1. amorphous SiO2/HfO2 stack with an oxide layer whose cations are 75% tin and 25% rubidium: ML-r²SCAN (remark: a learned potential made the glass; this method failed a lab check; the HfO2 is largely crystalline) Vth shift -0.588 V
2. amorphous SiO2/HfO2 stack with an oxide layer whose cations are 75% strontium and 25% samarium: ML-r²SCAN (remark: a learned potential made the glass; this method failed a lab check; the HfO2 is largely crystalline) Vth shift -1.026 V
3. amorphous SiO2/HfO2 stack with an oxide layer whose cations are 75% gallium and 25% thorium: ML-r²SCAN (remark: a learned potential made the glass; this method failed a lab check; the HfO2 is largely crystalline) Vth shift 0.017 V
4. amorphous SiO2–HfO2 dielectric stack whose thulium oxide interlayer contains 10.9×10¹⁴ cations per square centimetre: ML-r²SCAN (remark: a learned potential made the glass; this method failed a lab check; the HfO2 is largely crystalline) Vth shift -0.244 V
5. amorphous SiO2/HfO2 with an oxide layer of 75% La and 25% Pb: ML-r²SCAN (remark: a learned potential made the glass; this method failed a lab check; the HfO2 is largely crystalline) Vth shift -0.739 V
6. amorphous SiO2/HfO2 stack with an oxide layer whose cations are 75% cerium and 25% lithium: ML-r²SCAN (remark: a learned potential made the glass; this method failed a lab check; the HfO2 is largely crystalline) Vth shift -0.605 V
7. amorphous SiO2/HfO2 stack with an oxide layer whose cations are 75% lithium and 25% carbon: ML-r²SCAN (remark: a learned potential made the glass; this method failed a lab check; the HfO2 is largely crystalline) Vth shift -0.913 V
8. amorphous SiO2–HfO2 dielectric stack whose phosphorus oxide interlayer contains 3.6×10¹⁴ cations per square centimetre: ML-r²SCAN (remark: a learned potential made the glass; this method failed a lab check; the HfO2 is largely crystalline) Vth shift -0.478 V
9. amorphous SiO2/HfO2 stack with an oxide layer whose cations are 50% samarium and 50% molybdenum: ML-r²SCAN (remark: a learned potential made the glass; this method failed a lab check; the HfO2 is largely crystalline) Vth shift -0.324 V
10. amorphous SiO2/HfO2 stack with an oxide layer whose cations are 75% sodium and 25% gallium: ML-r²SCAN (remark: a learned potential made the glass; this method failed a lab check; the HfO2 is largely crystalline) Vth shift -1.212 V
11. amorphous SiO2/HfO2 with an oxide layer of Te, at 10.9×10¹⁴ cations/cm²: ML-r²SCAN (remark: a learned potential made the glass; this method failed a lab check; the HfO2 is largely crystalline) Vth shift -0.913 V
12. amorphous SiO2/HfO2 with an oxide layer of 50% Ag and 50% La: ML-r²SCAN (remark: a learned potential made the glass; this method failed a lab check; the HfO2 is largely crystalline) Vth shift -0.872 V
13. amorphous SiO2/HfO2 stack with an oxide layer whose cations are 50% aluminum and 50% scandium: ML-r²SCAN (remark: a learned potential made the glass; this method failed a lab check; the HfO2 is largely crystalline) Vth shift -0.018 V
14. amorphous SiO2/HfO2 with an oxide layer of 75% Lu and 25% Sm: ML-r²SCAN (remark: a learned potential made the glass; this method failed a lab check; the HfO2 is largely crystalline) Vth shift -0.300 V
15. amorphous SiO2/HfO2 stack with an oxide layer whose cations are 75% promethium and 25% titanium: ML-r²SCAN (remark: a learned potential made the glass; this method failed a lab check; the HfO2 is largely crystalline) Vth shift -0.407 V
16. amorphous SiO2/HfO2 with an oxide layer of 75% Na and 25% Mo: ML-r²SCAN (remark: a learned potential made the glass; this method failed a lab check; the HfO2 is largely crystalline) Vth shift -1.397 V
17. amorphous SiO2/HfO2 stack with an oxide layer whose cations are 75% yttrium and 25% tellurium: ML-r²SCAN (remark: a learned potential made the glass; this method failed a lab check; the HfO2 is largely crystalline) Vth shift -0.432 V
18. amorphous SiO2/HfO2 stack with an oxide layer whose cations are 50% barium and 50% calcium: ML-r²SCAN (remark: a learned potential made the glass; this method failed a lab check; the HfO2 is largely crystalline) Vth shift -1.181 V
19. amorphous SiO2/HfO2 stack with an oxide layer whose cations are 75% titanium and 25% zirconium: ML-r²SCAN (remark: a learned potential made the glass; this method failed a lab check; the HfO2 is largely crystalline) Vth shift -0.066 V
20. amorphous SiO2/HfO2 stack with an oxide layer whose cations are 75% protactinium and 25% samarium: ML-r²SCAN (remark: a learned potential made the glass; this method failed a lab check; the HfO2 is largely crystalline) Vth shift -0.199 V
21. amorphous SiO2/HfO2 stack with an oxide layer whose cations are 75% lutetium and 25% tellurium: ML-r²SCAN (remark: a learned potential made the glass; this method failed a lab check; the HfO2 is largely crystalline) Vth shift -0.321 V
22. amorphous SiO2/HfO2 stack with an oxide layer whose cations are 75% gallium and 25% carbon: ML-r²SCAN (remark: a learned potential made the glass; this method failed a lab check; the HfO2 is largely crystalline) Vth shift 0.055 V
23. amorphous SiO2/HfO2 with an oxide layer of 75% Ga and 25% Sn: ML-r²SCAN (remark: a learned potential made the glass; this method failed a lab check; the HfO2 is largely crystalline) Vth shift 0.082 V
24. amorphous SiO2/HfO2 stack with an oxide layer whose cations are 50% gadolinium and 50% zirconium: ML-r²SCAN (remark: a learned potential made the glass; this method failed a lab check; the HfO2 is largely crystalline) Vth shift -0.257 V